| Crystal | Symmetry | Theory | Largest shear component of the piezoelectric strain tensor [pC/N] |
|---|---|---|---|
| SbSe(AsSe4) | P212121 | ML-r2SCAN | 9 |